# Approximate values from a learned model for possibly hypothetical materials (not simulated directly)

trigonal C8H8N2O4Mg2 [P-3m1] | ML-r2SCAN + spin-orbit coupling | r2SCAN+SOC band gap 3.52 eV
orthorhombic Ra6NiMo3P2O19 [Cmmm] | ML-r2SCAN + spin-orbit coupling | r2SCAN+SOC band gap 0.98 eV
rhombohedral NaLiYF5 [R-3m] | ML-r2SCAN + spin-orbit coupling | r2SCAN+SOC band gap 7.97 eV
monoclinic Sr3BeAl4O10 [C2/c] | ML-r2SCAN + spin-orbit coupling | r2SCAN+SOC band gap 4.73 eV